VAu2 on ZnS(001); ML-r²SCAN with HSE06 band edges (remark: this method failed a lab check); Schottky barrier Φ<sub>n</sub> 1.4 eV
Ga<sub>2</sub>AsSb(110) contacted by ScRh<sub>3</sub>; ML-r²SCAN with HSE06 band edges (remark: this method failed a lab check); Schottky barrier Φ<sub>n</sub> 0.1 eV
4H-SiC(0001) contacted by La<sub>4</sub>Rh<sub>3</sub>; ML-r²SCAN with HSE06 band edges (remark: this method failed a lab check); Schottky barrier Φ<sub>n</sub> 1.1 eV
3C-SiC(110) contacted by Zr<sub>2</sub>Pd; ML-r²SCAN with HSE06 band edges (remark: this method failed a lab check); Schottky barrier Φ<sub>n</sub> 0.4 eV
O-terminated diamond(001) contacted by VSn<sub>2</sub>; ML-r²SCAN with HSE06 band edges (remark: this method failed a lab check); Schottky barrier Φ<sub>n</sub> 3.3 eV
AlGaN<sub>2</sub>(0001) contacted by YGa; ML-r²SCAN with HSE06 band edges (remark: this method failed a lab check); Schottky barrier Φ<sub>n</sub> 1.0 eV
Au2Pb on Si(111); ML-r²SCAN with HSE06 band edges (remark: this method failed a lab check); Schottky barrier Φ<sub>n</sub> 0.7 eV
AlGaAs<sub>2</sub>(001) contacted by Nb<sub>3</sub>Ga; ML-r²SCAN with HSE06 band edges (remark: this method failed a lab check); Schottky barrier Φ<sub>n</sub> 0.8 eV
3C-SiC(001) contacted by Dy; ML-r²SCAN with HSE06 band edges (remark: this method failed a lab check; 4f levels left out); Schottky barrier Φ<sub>n</sub> 0.4 eV
LaRh3 on 4H-SiC(000-1); ML-r²SCAN with HSE06 band edges (remark: this method failed a lab check); Schottky barrier Φ<sub>n</sub> 1.3 eV
c-BN(001) contacted by Ta<sub>3</sub>Sn; ML-r²SCAN with HSE06 band edges (remark: this method failed a lab check); Schottky barrier Φ<sub>n</sub> 3.3 eV
AlGaN<sub>2</sub>(10-10) contacted by LaB<sub>6</sub>; ML-r²SCAN with HSE06 band edges (remark: this method failed a lab check); Schottky barrier Φ<sub>n</sub> 1.6 eV
HfW2 on SiGe(110); ML-r²SCAN with HSE06 band edges (remark: this method failed a lab check); Schottky barrier Φ<sub>n</sub> 0.5 eV
Yb3Si5 on GaN(000-1); ML-r²SCAN with HSE06 band edges (remark: this method failed a lab check); Schottky barrier Φ<sub>n</sub> 0.6 eV
Be2Fe on InAs(001); ML-r²SCAN with HSE06 band edges (remark: this method failed a lab check); Schottky barrier Φ<sub>n</sub> -0.5 eV
Nb3Te4 on β-Ga2O3(001); ML-r²SCAN with HSE06 band edges (remark: this method failed a lab check); Schottky barrier Φ<sub>n</sub> 0.2 eV
Yb3Si5 on AlN(10-10); ML-r²SCAN with HSE06 band edges (remark: this method failed a lab check); Schottky barrier Φ<sub>n</sub> 2.5 eV
ZnO(10-10) contacted by Ni<sub>2</sub>Si; ML-r²SCAN with HSE06 band edges (remark: this method failed a lab check); Schottky barrier Φ<sub>n</sub> -0.1 eV
ScNi2 on 6H-SiC(000-1); ML-r²SCAN with HSE06 band edges (remark: this method failed a lab check); Schottky barrier Φ<sub>n</sub> 1.0 eV
O-terminated diamond(111) contacted by TiSe; ML-r²SCAN with HSE06 band edges (remark: this method failed a lab check); Schottky barrier Φ<sub>n</sub> 3.0 eV
Pd2B on α-Ga2O3(0001); ML-r²SCAN with HSE06 band edges (remark: this method failed a lab check); Schottky barrier Φ<sub>n</sub> 1.1 eV
Ni2In on Cd2SeTe(110); ML-r²SCAN with HSE06 band edges (remark: this method failed a lab check); Schottky barrier Φ<sub>n</sub> -0.1 eV
diamond(001) contacted by BeAu; ML-r²SCAN with HSE06 band edges (remark: this method failed a lab check); Schottky barrier Φ<sub>n</sub> 4.7 eV
BeTe(110) contacted by NbRh; ML-r²SCAN with HSE06 band edges (remark: this method failed a lab check); Schottky barrier Φ<sub>n</sub> 1.7 eV